compound & symmetry & functional & conduction-band effective mass [mₑ] \\
\hline
trigonal Ca$_3$SeS$_2$ & P-3m1, No. 164 & ML-r2SCAN+rVV10 & 0.42 \\
monoclinic Cs$_{10}$Na$_5$Re$_3$O$_{18}$ & C2/m, No. 12 & ML-DFT-r2SCAN & 2.11 \\